Properties predicted by machine learning.

SnHf3O8 [P-43m]
functional: ML-r2SCAN
largest shear piezoelectric strain coefficient: 67 pC/N

KClO4 [F-43m]
functional: ML-r2SCAN
largest shear piezoelectric strain coefficient: 7.0 pC/N